crystal  symmetry  functional  remark  result
Fr3Cs21Cu8Si28Pd4  R3  ML-HSE06  -  high-frequency dielectric constant ε∞ 6.74
amorphous Al96Cr4 oxide  -  ML-r²SCAN+rVV10  a learned potential made the glass  ΔEf -3.19 eV per atom